Surrogate-model predictions

{"compound": "alpha-quartz SiO2", "space_group": "P3221", "system": "C on O's site next to Fe on Si's site", "method": "ML-estimated HSE", "remark": "shallow levels aren't counted", "transition level below conduction band (+2/+1) [eV]": 6.66}
{"compound": "bixbyite In2O3", "space_group": "Ia-3", "system": "Mn on In's site next to Mo on In's site", "method": "ML-HSE", "binding energy (positive if they attract) (Mn_In(0) + Mo_In(+2) → Mn_In–Mo_In(+2)) [eV]": 0.23}
{"compound": "4H-SiC", "space_group": "P63mc", "system": "B on Si's site next to Sn on Si's site", "method": "ML-estimated HSE", "binding energy (positive if they attract) (B_Si(-1) + Sn_Si(0) → B_Si–Sn_Si(-1)) [eV]": 0.14}
{"compound": "calcium fluoride", "space_group": "Fm-3m", "system": "migration of the Ta_Ca–V_Ca pair, fluorite-type, charge state -2", "method": "estimated r²SCAN", "migration barrier [eV]": 2.43}
{"compound": "AlN", "space_group": "P63mc", "system": "Ni migration by the interstitial mechanism, wurtzite, charge +1", "method": "estimated r²SCAN", "migration barrier [eV]": 1.01}
{"compound": "cubic boron arsenide", "space_group": "F-43m", "system": "Ti_B-Cl_i associate", "method": "ML-HSE", "remark": "shallow levels aren't counted", "transition level above valence band (+1/0) [eV]": 0.51}
{"compound": "cubic Y2O3", "space_group": "Ia-3", "system": "Sn on Y's site next to interstitial Fe", "method": "ML-predicted HSE", "remark": "shallow levels aren't counted", "transition level above valence band (+1/0) [eV]": 3.62}
{"compound": "YOF", "space_group": "R-3m", "system": "Zr migration by the interstitial mechanism, rhombohedral, charge +2", "method": "surrogate HSE", "migration barrier [eV]": 1.92}